Surrogate-model predictions

LaMg(110)/YGa2(10-11) interface by ML-r²SCAN+rVV10 → work of separation (WoS) 1.96 J/m2
Ni3S2(01-12)/monoclinic Ga2O3(100) interface by ML-r²SCAN+rVV10 (remark: this method failed a lab check: work of separation) → work of separation (WoS) 0.92 J/m2